{"formula": "monoclinic Sr3Ca2Pt2", "sg": "C2/m, #12", "case": "migration of the strontium vacancy, path: the easiest", "xc": "ML-r2SCAN on a learned potential's paths", "migration barrier [eV]": 0.61}
{"formula": "triclinic SrAl6ZnN6O2", "sg": "P1, #1", "case": "silicon-for-aluminum substitution (Si_Al)", "xc": "an ML model of the study of a defect (r2SCAN, against HSE06's band edges)", "remark": "further charges may be stable", "defect's formation energy in mid-gap, under the growth that favours it [eV]": 0.07}
{"formula": "monoclinic Pu2Mn2C12S12·2H2O", "sg": "P2_1/c, #14", "xc": "ML-r2SCAN+rVV10", "shear modulus [GPa]": 9.9}
{"formula": "orthorhombic Ca2IrPdSn4", "sg": "Amm2, #38", "case": "(122)-oriented surface", "xc": "ML-r²SCAN", "work function [eV]": 3.85}
{"formula": "half-Heusler TiRhSn", "case": "(100)-oriented surface", "xc": "ML-r²SCAN", "work function [eV]": 4.08}
{"formula": "tetragonal Sb3O2S3", "sg": "I4/mmm, #139", "xc": "ML-HSE06", "estimated band gap [eV]": 0.00}
{"formula": "cubic Cs2Ni2W3O12", "sg": "P2_13, #198", "xc": "ML-r²SCAN", "hole mass [m_e]": 26.2}
{"formula": "Ca2NdTaO6", "sg": "Pc", "xc": "ML-r²SCAN", "hole mass [m_e]": 5.6}
{"formula": "Zn0.4375Mg0.5625S/Hg0.5625Zn0.3125Cd0.125S, strained to GaAs (001)", "xc": "ML-HSE06 + spin-orbit coupling", "remark": "this method failed a lab check", "hole barrier from the first layer into the second [eV]": -0.81}
{"formula": "Ga2AsP(001) [P-4m2] [zincblende (100)] deposited on Mg2SiO4(100) [Pnma]", "xc": "ML-r2SCAN+rVV10", "remark": "this method failed a lab check", "work of separation [J/m²]": 1.10}
{"formula": "HfO2", "sg": "Pnma", "case": "In on Hf's site", "xc": "an ML model of the study of a defect (r2SCAN, against HSE06's band edges)", "remark": "further charges may be stable", "defect's formation energy in mid-gap, under the growth that favours it [eV]": 0.93}
{"formula": "triclinic RbPd(SO4)2", "sg": "P-1, #2", "xc": "ML-r²SCAN", "remark": "without LO-TO splitting", "highest zone-center phonon [cm⁻¹]": 1245}
{"formula": "Y3Nb/amorphous ZrO2 interface, with 7 interfacial O atoms per nm²", "xc": "ML-r²SCAN", "remark": "a learned potential made the glass; this method failed a lab check", "effective work function [eV]": 3.50}
{"formula": "hexagonal CaIn2P2", "sg": "P6_3/mmc, #194", "case": "oxygen-for-phosphorus substitution (O_P), in the growth that favours it most", "xc": "ML-r2SCAN with HSE06 band edges", "remark": "further charges may be stable", "formation energy with Fermi level in mid gap [eV]": 1.94}
{"formula": "Mn2Cr2O5N", "sg": "Pmmm", "xc": "ML-r2SCAN+U", "formation energy [eV per atom]": -1.95}
{"formula": "orthorhombic CsNdHgSe3", "sg": "Cmcm, #63", "case": "strontium-for-cesium substitution (Sr_Cs)", "xc": "ML-r2SCAN+rVV10 with HSE06 band edges", "remark": "further charges may be stable; 4f levels left out", "transition level above valence band (0/-1) [eV]": 1.90}